Surrogate-model predictions

Q: What does surrogate HSE06 give for vacancy-mediated Lu diffusion on the Si sublattice in 4H-SiC [P6₃mc] (q = -2)?
A: The migration barrier is 3.82 eV.

Q: What does estimated HSE06 give for vacancy-mediated Cu diffusion on the Zn sublattice in zinc-blende ZnS [F4̄3m] (q = -2)?
A: The migration barrier is 1.3 eV.

Task: estimate the ML-predicted r2SCAN result for interstitial Ti diffusion in zinc-blende GaSb [F4̄3m] (q = +2).
Answer: migration barrier 1.26 eV

Q: What does ML-r2SCAN give for vacancy-mediated La diffusion on the C sublattice in rock-salt TaC [Fm3̄m]?
A: The migration barrier is 4.53 eV.

Q: What does ML-estimated r2SCAN give for Cr migration by the interstitial mechanism in Si2N2O [Cmc21] (orthorhombic, charge +3)?
A: The migration barrier is 0.72 eV.

Q: What does ML-r2SCAN give for interstitial Mn diffusion in ordered ferroelectric Hf₀.₅Zr₀.₅O₂ [Pc] (q = 0)?
A: The migration barrier is 1.86 eV.

Task: estimate the ML-estimated r2SCAN result for Ta migration by the vacancy mechanism in Al2O3 [C2/m] (θ-phase, on Al's site, paired with a vacancy of Al, charge -2).
Answer: migration barrier 2.75 eV

Q: What does ML-predicted HSE06 give for Sn migration by the interstitial mechanism in ZrO2 [P42/nmc] (tetragonal, charge +4)?
A: The migration barrier is 2.61 eV.

Q: What does surrogate HSE06 give for interstitial W diffusion in ordered zinc-blende In₀.₅Ga₀.₅As [P4̄m2] (q = +1)?
A: The migration barrier is 0.86 eV.

Task: estimate the ML-estimated r2SCAN result for interstitial Ar diffusion in zinc-blende AlAs [F4̄3m] (q = 0).
Answer: migration barrier 1.13 eV

Q: What does surrogate r2SCAN give for interstitial Hf diffusion in orthorhombic YF₃ [Pnma] (q = +2)?
A: The migration barrier is 1.72 eV.

Q: What does ML-estimated r2SCAN give for Ge migration by the interstitial mechanism in GaAs [F-43m] (zinc-blende, charge +4)?
A: The migration barrier is 1.63 eV.